All results below come from a machine-learned surrogate that estimates what the named method would give; none is a calculation or measurement. Some random noise has been added.

The predicted segregation energy (minimum dopant energy over interface sites minus its energy within the semiconductor) for the Ti interstitial at the plane of contact between Ti$_{3}$Sb and Si(100) (remark: an idealized interface), using ML-r²SCAN, is -2.1 eV.
For MgO(110) coated with Cr(110), with 6.7 H atoms per square nanometre at the boundary (remark: not checked against measurements), we find the ML-r²SCAN relaxed separation work (lower of the values for leaving the impurity on the film or on the substrate) to be 1.6 J/m^2.
If you need the film-substrate work of separation (including relaxation, with the impurity remaining on the surface where it is more stable) for the TiAl(101)-on-NiSi$_{2}$(111) interface carrying B at a coverage of 2/3 ML (remark: not checked against measurements), ML-r²SCAN gives about 2.36 J/m^2.
Note that the ML-r²SCAN segregation energy (final minus initial energy as the dopant leaves the semiconductor interior for the best interface site) for the P_Si substitutional defect at the plane of contact between RhGe (MnP type) and SiGe(110) (remark: an idealized interface) is about -0.8 eV.
The short answer is that the ML-r²SCAN interface segregation energy for an extra F atom between lattice sites placed at the Rh-on-Si(100) interface (remark: an idealized interface) is about -1.67 eV.
Our ML-r²SCAN estimate of the segregation energy (dopant energy at the best interface site minus that inside the semiconductor) for N on a host lattice site located at the Si(111)/CrGe boundary (remark: an idealized interface) is -2.32 eV.
The short answer is that the ML-HSE06 pairing energy (energy cost of separating the pair) for neutral pair from neutral constituents for a substitutional molybdenum dopant adjacent to an aluminum interstitial defect in germanium is about 2.1 eV.
The ML-HSE06 result for the interstitial-to-cluster binding energy of interstitial Pt attached to a cluster of four Mg substituted next to a vacancy in diamond cubic Si (Fd-3m) (remark: all defects neutral) is 2.7 eV.
The predicted binding energy of the complex (neutral defects, positive = bound) for the (Cu(i) + Cl(O)) complex in monoclinic zirconium dioxide, using ML-HSE06, is about 0.01 eV.
At the ML-HSE06 level, the pair binding energy (neutral defects, positive if bound) for the complex formed by a strontium atom occupying an yttrium lattice site and a silver atom occupying an yttrium lattice site (SrY–AgY) in cubic Y2O3 is 0.1 eV.
The ML-r²SCAN functional places the relaxed separation work for the Sc(0001)/TiSi-terminated Ti$_{5}$Si$_{3}$(0001) boundary decorated with Mn impurities at 3.5e14 cm⁻² (remark: not checked against measurements) at 3.13 J/m^2.
